Approximate values from a learned model for real and hypothetical materials:

Calculations on Zn$_6$AsPd$_2$ (Cmcm) with ML-DFT (r2SCAN) yield a modulus of rigidity of 32 GPa.
With ML-r2SCAN+rVV10 on a learned potential's paths, we obtain for Mg vacancy (V$_\text{Mg}$) diffusion in MgZnSe$_2$ (P$\bar{4}$m2) (ion charge: 2, path: the easiest) a migration energy ΔE$_m$ of 0.8 eV.
Calculations on P21/m Zn3Mo2O9(101) on F-43m CdSe(110) with ML-r2SCAN+rVV10 with HSE06 band edges yield a valence-band edge of Zn$_3$Mo$_2$O$_9$ above that of CdSe of -1.6 eV.
Calculations on C$_{22}$H$_{34}$Al$_2$N$_2$ (P$\bar{1}$) with ML-r2SCAN+rVV10 yield a m$_h$* of 7 m₀.
With ML-r2SCAN+rVV10 with HSE06 band edges, we obtain for hexagonal LaBr$_3$(10$\bar{1}$1) deposited on wurtzite-derived Zn$_2$PN$_3$(100) a valence-band edge of LaBr$_3$ above that of Zn$_2$PN$_3$ of -1.7 eV.
Calculations on the Pb(111)/Ca-terminated CaSnO$_3$(010) interface with ML-r2SCAN+rVV10 with HSE06 band edges yield an electron Schottky barrier of 0.8 eV.
Calculations on Fe2CdZnTi2O9 (P2_1/c) with ML-hybrid DFT (HSE06) yield a total (electronic + ionic) dielectric constant of 36.
Calculations on TiInGa$_7$Ag$_8$Ge$_7$Te$_{32}$ (P$\bar{1}$) with ML-DFT (r2SCAN) yield a ΔE$_f$ of -0.2 eV per atom.
Calculations on a LaIr$_5$/In$_2$AsP(110) Schottky contact with ML-DFT (r2SCAN) yield a specific interfacial energy of -0.6 J/m2.
Calculations on Ca$_2$AsH (R$\bar{3}$m) with ML-DFT (r2SCAN) yield a bulk modulus B of 44 GPa.
Calculations on Cd(IO3)2 (P212121) with ML-r2SCAN+rVV10 yield a m$_h$* of 5 m₀.
Calculations on Sn dissolved in Mo at 400 K with ML-DFT (r2SCAN) yield a ΔG$_{seg}$ (bulk → GB) of -1.0 eV.
Calculations on the AlGaN (75% Al)/Mg$_{0.375}$Cd$_{0.0625}$Zn$_{0.5625}$O interface, strained to ZnO (0001) with ML-HSE06+SOC (remark: this method failed a lab check) yield a valence-band edge of Al$_{0.75}$Ga$_{0.25}$N above that of Mg$_{0.375}$Cd$_{0.0625}$Zn$_{0.5625}$O of 0.0 eV.
With ML-DFT (r2SCAN), we obtain for the (100) surface of La5Mg4Sc (Imma) an electron work function of 3.1 eV.
Calculations on the (10$\bar{1}$) facet of AgAs$_3$O$_8$ (P2$_1$/c) (from the bulk band edges) with ML-hybrid DFT (HSE06) yield an ionization potential of 7.9 eV.
Calculations on a-Si$_{26.8}$Sc$_{8.9}$O$_{58.4}$N$_{5.8}$ with an ML model of a learned potential yield a mass density (ρ) of 2.6 g/cm3.
Calculations on a-La$_{27.7}$Si$_{10.2}$O$_{62}$ with ML-DFT (r2SCAN) (remark: a learned potential made the glass) yield a static k value of 20.
With an ML model of a dielectric-dependent hybrid+SOC, we obtain for Ba0.5Sr0.5TiO3/Ca0.5Pb0.5Sn0.75Ge0.25O3 on SrTiO3(001) (remark: this method failed a lab check) a valence-band edge of Ba$_{0.5}$Sr$_{0.5}$TiO$_3$ above that of Ca$_{0.5}$Pb$_{0.5}$Sn$_{0.75}$Ge$_{0.25}$O$_3$ of -0.6 eV.
With ML-r2SCAN+rVV10, we obtain for NaCl-type LiI(111) covered by tetragonal Bi$_2$O$_2$Se(101) (remark: this method failed a lab check) a work of separation per unit area of 0.6 J/m2.
With ML-DFT (r2SCAN), we obtain for amorphous SiO$_2$/HfO$_2$ with a mixed-oxide dipole layer (75% Gd, 25% B) (remark: a learned potential made the glass; this method failed a lab check; the HfO2 is largely crystalline) a ΔVt of -0.36 V.
Calculations on the In$_{0.5625}$Al$_{0.0625}$Ga$_{0.375}$As/HgMgSe (12.5% Hg) interface, strained to Al$_{0.125}$Ga$_{0.875}$Sb (001) with ML-HSE06+SOC (remark: this method failed a lab check) yield a valence-band edge of In$_{0.5625}$Al$_{0.0625}$Ga$_{0.375}$As above that of Hg$_{0.125}$Mg$_{0.875}$Se of 1.4 eV.
With ML-r2SCAN+rVV10 with HSE06 band edges, we obtain for cubic Ge(100) deposited on tetragonal HgI$_2$(001) a valence-band edge of Ge above that of HgI$_2$ of 1.5 eV.
Calculations on the (010) facet of La$_2$ScInS$_6$ (P2$_1$/c) (from the bulk band edges) with ML-hybrid DFT (HSE06) yield an ionization potential of 6.6 eV.
Calculations on Sr$_4$MgSnGeN$_6$ (P2$_1$2$_1$2$_1$) (at 300 kelvin) with ML-DFT (r2SCAN) yield a lattice thermal conductivity κ$_l$ in the absence of isotopic disorder of 2.5 W/mK.